Properties predicted by machine learning for known or invented materials (not simulated directly).

With ML-r2SCAN+rVV10 with HSE06 band edges, we obtain for Cmmm Nb5B6(010) on P21/c BaO2H2(011) (remark: this method failed a lab check) an electron Schottky barrier of 1.36 eV.